# Surrogate-model predictions for possibly hypothetical materials (not calculations)

## AuCu3-type TmIn3(100)/trigonal AgScSe2(10-10) interface
ML-r²SCAN+rVV10 results
remark: this method failed a lab check
work of separation per unit area: 1.4 J/m^2

## Cmc21 BaZnF4(110) on F-43m BeS(110)
ML-r²SCAN+rVV10 results
remark: this method failed a lab check
work of separation per unit area: 1.1 J/m^2

## P63/mmc Cr2AlC(0001) on Fm-3m NaH(100), fit 2
ML-r²SCAN+rVV10 results
remark: this method failed a lab check
work of separation per unit area: 1.2 J/m^2

## tetragonal MgH2(101)/monoclinic PbTi3O7(101) interface
ML-r²SCAN+rVV10 results
remark: this method failed a lab check
work of separation per unit area: 1.1 J/m^2